Neural-network predictions for possibly hypothetical materials.

| Crystal | Space group | Case | Method | Remark | Result |
|---|---|---|---|---|---|
| amorphous SiO2/HfO2 gate stack with 75% Sc–25% Po oxide dipole layer | - | - | ML-r2SCAN | a learned potential made the glass; this method failed a lab check; the HfO2 is largely crystalline | threshold shift -0.556 V |
| FeKF6 | R-3 | - | ML-r2SCAN and HSE06 | - | static dielectric constant 5.50 |
| hafnium nitride (100) on top of lanthanum indate (100) | - | - | ML-r2SCAN+rVV10 with HSE06 band edges | this method failed a lab check | electron barrier 0.54 eV |
| aluminum antimonide (110)–Ti5Ge3 interface | - | - | ML-r2SCAN | - | interface energy 1.02 J/m² |
| calcium metaantimonate (11-20)/barium stannate (110) heterointerface | - | - | ML-r2SCAN+rVV10 with HSE06 band edges | - | valence offset (film less substrate) -0.65 eV |
| Ge13Si23Sb10Se54 glass (at.%) | - | - | ML-r2SCAN+rVV10 | a learned potential made the glass | formation energy -0.24 eV/atom |
| Au3Sn2Sb3P6 | P-1 | - | ML-r2SCAN | without LO-TO splitting | highest zone-center phonon 366 cm⁻¹ |
| Mn2Si3Mg | P63/mmc | - | ML-r2SCAN | - | bulk modulus 127 GPa |
| amorphous Ni61Mo24Ta15 | - | - | ML-r2SCAN | a learned potential made the glass | formation energy 0.02 eV/atom |
| LiHf2H6 | Immm | - | ML-PBEsol | - | predicted band gap 0.00 eV |
| ZnCa2Sb2 | Cmc21 | - | ML-HSE06 | - | electronic permittivity 10.6 |
| TaTiMgNaO6 | P21 | - | ML-r2SCAN | - | formation energy -3.05 eV per atom |
| SnSr2BaS4 | Cm | - | ML-r2SCAN+rVV10 | - | formation energy -1.94 eV per atom |
| In | I41/amd | dilute Te solute | ML-r2SCAN | - | heat of solution from its element 0.00 eV |
| crystalline ZrPb in contact with hafnium silicate, interfacial oxygen 2 nm⁻² | - | - | ML-r2SCAN | a learned potential made the glass | unrelaxed work of separation 1.72 J/m² |
| PdNiTi2 | Amm2 | - | ML-r2SCAN | - | plasma frequency 3.01 eV |
| silicon(100)–V4As3 interface, with Mo segregation | - | - | ML-r2SCAN with HSE06 band edges | this method failed a lab check | electron barrier 0.54 eV |
| Ti4Dy4K2S9 | C2/c | (10-1) facet | ML-r2SCAN | - | surface energy 0.57 J/m² |
| ordered Cd0.2Zn0.8O | I-4m2 | cadmium-site thulium | ML-HSE06 | further charges may be stable; 4f levels left out | transition level above valence band (+1/0) 1.86 eV |
| B2NiSi2 | C2/m | - | ML-r2SCAN | - | shear modulus 93 GPa |
| Ca2BiAt | P63/mmc | At and Ca on each other's sites, charge: 0 | ML-r2SCAN+rVV10 | - | energy to exchange two nearby atoms 4.45 eV |
| ordered Ge0.3125Si0.6875 | P1 | - | ML-r2SCAN | - | static dielectric constant 12.6 |
| Pt2Ni9Sb | P-3m1 | - | ML-r2SCAN | - | formation energy -0.04 eV per atom |
| Al2TlInCl12 | P3m1 | - | ML-r2SCAN | - | electronic permittivity by r2SCAN 3.01 |